According to ML-HSE06, Au2Na5O13Pa3 (Pnma, orthorhombic) has a predicted band-gap energy of 3.37 eV.
At the ML-HSE06 level, CsKBeGeTe4 (P21/c) shows a predicted band-gap energy of 1.54 eV.
At the ML-HSE06 level, F6NaV (R-3, rhombohedral) shows a predicted band-gap energy of 5.20 eV.
At the ML-HSE06 level, Ca2O6Rb2U (C2/m, monoclinic) shows a predicted band-gap energy of 4.30 eV.
At the ML-G0W0 with spin-orbit coupling level, Pb3FeSn12Te16 (R3m) shows a predicted band-gap energy of 0.31 eV.
At the ML-HSE06 level, ordered Ba0.75Ca0.25CrP2O8 (C2, monoclinic) shows a predicted band-gap energy of 0.81 eV.
According to ML-HSE06, CaCuSe2 (I-42d, tetragonal) has a predicted band-gap energy of 0.00 eV.
At the ML-HSE06 level, Gd3La2Nb2O18Ru2 (C2/m, monoclinic) shows a predicted band-gap energy of 1.35 eV.
According to ML-HSE06, Hg4InPd4Te (P-4m2, tetragonal) has a predicted band-gap energy of 0.00 eV.
According to ML-HSEsol, Ba8Ga7NiO16 (P1, triclinic) has a predicted band-gap energy of 1.85 eV.
At the ML-HSE06 level, ordered Ta0.75Nb0.25Te2 (P-3m1, trigonal) shows a predicted band-gap energy of 0.00 eV.
According to ML-HSE06, PPdRh (P4/nmm, tetragonal) has a predicted band-gap energy of 0.00 eV.
At the ML-HSE06 level, ZrSc2SnC2O10 (P63mc) shows a predicted band-gap energy of 4.42 eV.
At the ML-HSE06 level, Hg13S6Se7 (R-3m, rhombohedral) shows a predicted band-gap energy of 0.30 eV.
At the ML-HSE06 level, Cl2H5Np (C222, orthorhombic) shows a predicted band-gap energy of 3.54 eV.
According to ML-HSE06+D3, F12Sb2Sr (Pna2_1, orthorhombic) has a predicted band-gap energy of 7.41 eV.
At the ML-HSE06 level, CsCuF8Pb2 (Amm2, orthorhombic) shows a predicted band-gap energy of 2.77 eV.
At the ML-HSE06 level, Ag6Al3Ge2SiTe12 (Pmn2_1, orthorhombic) shows a predicted band-gap energy of 0.00 eV.
According to ML-HSE06, K2O12TaU3 (P-1, triclinic) has a predicted band-gap energy of 3.14 eV.
According to ML-DD-RSH-CAM with spin-orbit coupling, Al3Fr2Rb3Te7 (P1, triclinic) has a predicted band-gap energy of 3.55 eV.
At the ML-HSE06 level, AsSe13Si4Y (P-1, triclinic) shows a predicted band-gap energy of 2.14 eV.
According to ML-HSE06, NbO6V2 (P2_1/c, monoclinic) has a predicted band-gap energy of 1.74 eV.
At the ML-HSE06 level, Rb2NbBr4F2 (C2/m) shows a predicted band-gap energy of 2.53 eV.
According to an ML model of an optimally tuned hybrid with spin-orbit coupling, Lu2Ni2S7Sr2 (Pnma, orthorhombic) has a predicted band-gap energy of 2.03 eV.
At the ML-HSE06 level, Br6Ca2Pb (C2/m, monoclinic) shows a predicted band-gap energy of 4.42 eV.
At the ML-HSE06 level, Ti(SO4)2·2H2O (P2_1/c, monoclinic) shows a predicted band-gap energy of 4.35 eV.
At the ML-DD-r²SCANH with spin-orbit coupling level, BiGd7O24Sn6 (P-1, triclinic) shows a predicted band-gap energy of 4.74 eV.
According to ML-HSE06, FO8Pr3Si2 (C2/c, monoclinic) (remark: 4f levels left out) has a predicted band-gap energy of 6.68 eV.
At the ML-G0W0 with spin-orbit coupling level, AlGeLaO6Sr (F-43m, cubic) shows a predicted band-gap energy of 6.05 eV.
At the ML model of an optimally tuned hybrid with spin-orbit coupling level, Ga3LiP2Se2 (Iba2, orthorhombic) shows a predicted band-gap energy of 2.46 eV.
According to ML-GW (G₀W₀@r²SCAN), F8Fe2Zn (P-1, triclinic) has a predicted band-gap energy of 5.72 eV.
At the ML-HSE06 level, CrNi2Se2 (Ibam, orthorhombic) shows a predicted band-gap energy of 0.00 eV.